* monoclinic Sr4Zr7Ti5Ge2Pb10O42 [P21, No. 4]: ML-r2SCAN meta-GGA (remark: without LO-TO splitting) highest-frequency Γ mode without LO–TO splitting 839 1/cm
* amorphous Hf0.8Ti0.2O2 on Si: ML-r2SCAN with hybrid band edges (remark: a learned potential made the glass; this method failed a lab check) ΔEc (Hf0.8Ti0.2O2 minus Si) 0.96 eV
* monoclinic SrRaPb2O6 [C2/c, No. 15]: ML-r2SCAN meta-GGA mh 3.17 m₀
* monoclinic CuAl7Sb7WO32 [Pm, No. 6]: ML-HSE06 hybrid DFT predicted E_gap 3.00 eV